ML estimates for possibly hypothetical materials:

[ML-r²SCAN+rVV10] P16H14CuO6 (P21/c): G-modulus = 6.3 GPa
[ML-HSE06 with spin-orbit coupling] Cs4HgCdSn2 (Pmma): estimated VBM–CBM gap = 0.63 eV
[ML-HSE06] amorphous Si58Sr31Ta11 oxynitride with 5% N (remark: a learned potential made the glass): estimated electronic band gap taking tail states into account = 4.78 eV
[ML-r²SCAN+rVV10] MgIn3SnP5 (Cm): hole effective mass = 0.56 mₑ
[ML-HSE06] BaMg2Sn2O7 (I4/mmm), (001) surface, from the bulk band edges: valence band maximum below the vacuum level = 5.72 eV
[ML-r²SCAN+rVV10 with HSE06 band edges] Hf(0001) on TiO2(110) (brookite structure): Schottky barrier to the conduction band = 0.21 eV
[ML-r²SCAN with HSE06's shift] La-O-N glass (N/(N+O) = 0.71) (remark: a learned potential made the glass; this method failed a lab check): estimated E_g (Tauc) = 2.48 eV
[ML-r2SCAN] Pd3Co2Rh3 (Pmmm): intraband plasma frequency = 5.62 eV
[ML-r2SCAN] Ni3Sn (P6_3/mmc) (remark: without LO-TO splitting): highest-frequency Γ mode without LO–TO splitting = 263 cm-1
[ML-HSE06 on a learned potential's paths] Al7Cd3P3Se9 (R3m), diffusion of interstitial Se, path: the easiest: migration energy = 0.60 eV
[ML-r²SCAN+rVV10] SrYSi4N7 (P6_3mc): hole effective mass = 1.86 mₑ
[ML-r2SCAN] Pt2SbAs (P3m1), (10-10) surface: WF = 4.73 eV
[ML-DD-RSH-CAM] Ba3As14 (P2_1/c), substitutional C on the As site (CAs) (remark: further charges may be stable): charge-state transition level (-/0) referenced to the VBM = 0.64 eV
[ML-r2SCAN] RbMo2O5(1 0 0) surface (C2/m): WF = 1.46 eV
[ML-r2SCAN] ordered Al1.2Ga1.8Zn (P3m1): G-modulus = 18.9 GPa
[ML-r2SCAN] RbCaSc4Ag3S9 (P2_1): average electron effective mass = 1.19 mₑ
[ML-r²SCAN+rVV10 with HSE06 band edges] LiH(100) (Fm-3m) on InGaP2(001) (P-4m2) [zincblende (100)]: hole barrier from LiH into InGaP2 = -1.46 eV
[ML-r2SCAN] Bi5PbO8F (I4mm): high-frequency dielectric constant ε_∞ (r2SCAN) = 5.56
[ML-r²SCAN+rVV10] 1L α-In2Se3 (tetrahedral In down) supported on Pb(100): rigid work of separation = 0.28 J/m2
[ML-r2SCAN] Cu2FeAlS4 (Pmn2_1): mean linear CTE at 300 K = 7.7 ×10⁻⁶ K⁻¹
[ML-r²SCAN+rVV10 with HSE06 band edges] Sc5Ge3(10-11) (P6_3/mcm)/Li3Sb(111) (Fm-3m) Schottky contact (remark: this method failed a lab check): Schottky barrier to the conduction band = 0.39 eV
[ML-r2SCAN] Ni2Nb2O7 (P-1): ε_s = 16.0
[ML-r²SCAN+U+rVV10] Rb2WI2Br4 (I4/mmm): hole effective mass = 2.01 mₑ
[ML-r²SCAN+rVV10] Sb (R-3m), palladium dissolved at low concentration: solution energy E_sol (elemental solute reference) = 0.13 eV